Surrogate-model predictions

According to ML-predicted r2SCAN, diffusion of Si-site Se via Si vacancies in fluorite-type nickel disilicide has a migration barrier of 1.76 eV.
At the ML-predicted HSE06 level, the vanadium interstitial complexed with Ge on a lattice site in C (carbon) (Fd-3m) (remark: shallow levels aren't counted) shows a transition level above valence band (0/-1) of 4.43 eV.